ML-DFT-r2SCAN predicts that AlNiSr3 (#11) has an E_coh per atom of 2.76 eV per atom.
ML-DFT-r2SCAN gives IrRhY (#62) a stiffness coefficient c66 of 70.1 GPa.
ML-r2SCAN+rVV10 shifted to the HSE06 gap predicts that Cl2Te2U (#12) has a birefringence Δn at 589 nm of 0.89.
ML-r2SCAN+rVV10 predicts that Cl2F4Fr2Pd (#139) has an E_coh per atom of 3.46 eV per atom.